Machine-learning estimates, not calculations

| formula | space group | system | theory | remark | result |
|---|---|---|---|---|---|
| anatase (titanium(IV) oxide) | - | defect pair of Ge on the Ti site and the Fe interstitial | ML-estimated HSE06 | - | binding energy (positive if they attract) (Fermi level at the host's own trapped hole's level) 0.17 eV |
| h-boron nitride | P6_3/mmc | defect pair of the Cu interstitial and the O interstitial | ML-estimated HSE06 | shallow levels aren't counted | transition level below conduction band (+1/0) 3.36 eV |
| ZB indium monophosphide | - | defect pair of Cd on the In site and Ti on the In site | ML-HSE06 | shallow levels aren't counted | transition level above valence band (0/-1) 1.33 eV |
| diamond-cubic Ge | Fd-3m | Sb on Ge's site next to interstitial Cl | ML-estimated HSE06 | - | binding energy (positive if they attract) (Fermi level at the valence band's top) -0.3 eV |
| zinc monoselenide (ZnSe) | F-43m | Mo hopping between interstitial positions, zinc-blende, charge state 0 | ML-predicted r2SCAN | - | migration barrier 1 eV |
| rutile germanium oxide | - | defect pair of Cl on the O site and Na on the Ge site | ML-HSE06 | shallow levels aren't counted | transition level above valence band (+1/0) 0.52 eV |
| cadmium(II) telluride (CdTe) | F-43m | S hopping between interstitial positions, zinc-blende, charge state +2 | surrogate r2SCAN | - | migration barrier 0.65 eV |
| B4 zinc monoxide | - | defect pair of Cu on the Zn site and Te on the O site | estimated HSE06 | shallow levels aren't counted | transition level above valence band (+2/+1) 0.32 eV |